Estimated by a model fitted to DFT

* h-boron nitride (P6_3/mmc), La_B–Sc_B center: ML-estimated HSE06 binding energy of the complex for (La_B–Sc_B)^{0} from La_B^{0} + Sc_B^{0} (positive if bound) 0.67 eV
* zirconium silicate (I4_1/amd), Al_Si–Cl_O center: ML-HSE06 (remark: shallow levels aren't counted) (+3/+1) charge transition level above the VBM 0.3 eV
* silicon, S_Si–Cr_i center: ML-predicted HSE06 (remark: shallow levels aren't counted) (+2/+1) charge transition level above the VBM 0.1 eV
* tetragonal strontium titanate, Mg_Ti–Zr_Ti center: surrogate HSE06 binding energy of the complex for (Mg_Ti–Zr_Ti)^{+1} from Mg_Ti^{0} + Zr_Ti^{0} + h⁺ (positive if bound) 0.16 eV
* quartz (silica) (P3_221), Na_Si–O_i center: estimated HSE06 (remark: shallow levels aren't counted) (+2/+1) charge transition level above the VBM 0.82 eV
* monoclinic hafnium oxide, Y–vacancy pair moving on the Hf sublattice, charge state -5: surrogate r2SCAN migration barrier 2.75 eV
* corundum (alumina), S_O–O_i center: ML-predicted HSE06 (remark: shallow levels aren't counted) (+1/0) charge transition level above the VBM 2.33 eV
* zinc oxide, C_O–Se_O center: surrogate HSE06 binding energy of the complex for p-type limit, EF = Ev (positive if bound) 0.46 eV